Machine-learned estimates follow: all values approximate what the named method would give, and none is a calculation or measurement. Some random noise has been added.

In the ML-r2SCAN description of the N_i defect at an interface site in the GdSi/SiGe(110) stack (remark: an idealized interface), the interfacial segregation energy is -4.0 eV.
Next is an interstitial sulfur atom at the Si(001) face beneath a layer of YPd3 (relaxed from COD 1522384) (remark: an idealized interface), where ML-r2SCAN puts the segregation energy per dopant atom at -2.1 eV.
ML-r2SCAN interface segregation energy (referenced to the dopant inside the semiconductor, negative if the best interface site attracts it) for the Zr2Si (relaxed from COD 2310931)/SiGe(110) heterointerface hosting an interstitial sulfur atom (remark: an idealized interface): -3.1 eV.
Within the ML-r2SCAN approximation, the interface segregation energy (lowest-energy interface site minus semiconductor bulk site) for one boron atom in an interstitial position at the boundary between SiGe(110) and a film of VGe2 (remark: an idealized interface) takes the value about -2.91 eV.
The predicted segregation energy (dopant energy at the best interface site minus that inside the semiconductor) for substitutional selenium on the Si site at an interface site in the Sc2Pt/Si(001) stack (remark: an idealized interface), using ML-r2SCAN, is about -3.4 eV.
Turning to beryllium on the Si sublattice at the interface of Sc2Pt on Si(110) (remark: an idealized interface), the ML-r2SCAN best-site segregation energy amounts to about -1.79 eV.
The ML-r2SCAN result for the dopant segregation energy (positive if the dopant prefers the semiconductor interior to every interface site) of the chlorine interstitial at the buried interface of LaPb3-covered Ge(001) (remark: an idealized interface) is -4.6 eV.
